Machine-learned estimates follow: all values approximate what the named method would give, and none is a calculation or measurement. Some random noise has been added.

Result for an interface holding 0.44 ML of S between Pd(001) and delafossite-type PdCoO2(01-12) (remark: not checked against measurements), estimated r2SCAN level, work of adhesion (energy per area to part the interface into relaxed surfaces, leaving the impurity where the energy is lower): 0.6 J/m².
The relaxed adhesion energy (work per area to split the interface, minimized over which surface keeps the impurity) obtained with estimated r2SCAN+rVV10 for an interface holding S at 1/3 monolayer coverage between Nb(110) and Ti-ended Ti2AlN(0001) (211 MAX structure) (remark: this method has passed no lab check, and failed one on pairs that react) is 3.3 J/m².
The predicted relaxed separation work for Ru(0001) in contact with Pd-ended delafossite-type PdCoO2(0001) across an interface containing 4.2e14 F atoms per square centimetre (remark: this method has passed no lab check, and failed one on pairs that react), using estimated r2SCAN+rVV10, is 3.16 J/m2.
The short answer is that the estimated r2SCAN+rVV10 interfacial work of separation (both surfaces relaxed, impurity retained by the one that binds it more strongly) for the Ni(001)/baddeleyite-type HfO2(-111) junction incorporating H at 1/3 monolayer coverage (remark: this method failed a lab check: a work of adhesion's change between two substrates) is 1.3 J/m².
The estimated r2SCAN+rVV10 relaxed work of separation for the interface between Ag(111) and Zr-ended ZrB2(0001) (aluminium diboride structure) containing 6.6e14 F atoms per square centimetre (remark: this method has passed no lab check, and failed one on pairs that react) is 1.3 J/m².
The estimated r2SCAN+rVV10 value of the work of separation (relaxed, with the impurity staying on whichever surface gives the lower energy) for the CuAu(101)/lithiophosphate-type Li3PO4(110) junction incorporating 3.9 atoms of B per square nanometre (remark: this method failed a lab check: a work of adhesion's change between two substrates) is 0.8 J/m2.
Evaluating the interfacial work of separation (both surfaces relaxed, impurity retained by the one that binds it more strongly) for the V(110)/fluorite-type NiSi2(110) interface after the addition of Cl at a coverage of 0.23 ML (remark: not checked against measurements) with estimated r2SCAN gives 1.1 J/m2.
The estimated r2SCAN result for the work of separation (relaxed, with the impurity staying on whichever surface gives the lower energy) of Cr(110) deposited over 1/3 ML of N on rock salt-type TaC(110) (remark: not checked against measurements) is 3.4 J/m².
In the case of the interface between Ag(001) and TiSi2(111) (C49 structure) containing Zr at an areal density of 10.7 nm^-2 (remark: this method has passed no lab check, and failed one on pairs that react), the relaxed separation work (lower of the values for leaving the impurity on the film or on the substrate) from estimated r2SCAN+rVV10 is 2.8 J/m².
What does estimated r2SCAN give for the relaxed separation work of HfO2(111) (baddeleyite structure) coated with NiAl(110), with 13.7 atoms/nm² of C at the boundary (remark: not checked against measurements)? about 0.03 J/m².
With exchange and correlation described by estimated r2SCAN, the work of separation (relaxed separated slabs minus the joined interface, per unit area, with the impurity on its preferred side) for the Sr(111)/Al-ended 211 MAX-type Ti2AlC(0001) interface with 1.00 ML of H (remark: not checked against measurements) is 1.2 J/m².
The estimated r2SCAN result for the relaxed work of separation (cost per unit area of detaching the film, with the impurity on the more favourable face) of Rh(001) on O-ended delafossite-type PdCoO2(0001) with Cl at 2/3 monolayer coverage between them (remark: not checked against measurements) is 0.1 J/m2.
The short answer is that the estimated r2SCAN separation energy per unit area (after relaxation, impurity kept on the side that minimizes the energy) for Ta(110) deposited over B at an areal density of 7.4 nm^-2 on TiAl-ended antiperovskite-type Ti3AlN(001) (remark: not checked against measurements) is 4.6 J/m².
At the estimated r2SCAN level, the relaxed work of separation for the Rh(001)/baddeleyite-type HfO2(-111) junction incorporating H at an areal density of 13.7 nm^-2 (remark: not checked against measurements) is 0.10 J/m2.
For X2 oxyorthosilicate-type Y2SiO5(-111) covered first with C at 4.0 atoms per nm² and then with Au(001) (remark: not checked against measurements), the estimated r2SCAN relaxed work of separation is about 0.13 J/m².
Checked the estimated r2SCAN+rVV10 relaxed interfacial work of separation for the Ru(0001)/Zr-ended ZrB2(0001) (aluminium diboride structure) interface with 3.8e14 H atoms per square centimetre (remark: this method has passed no lab check, and failed one on pairs that react) and got about 4.4 J/m2.
The relaxed separation energy per unit area for the Sn(100)/V-ended V2AlC(0001) (211 MAX structure) stack with 1.0e15 C atoms per square centimetre between the layers (remark: not checked against measurements), according to estimated r2SCAN, is 1.5 J/m².
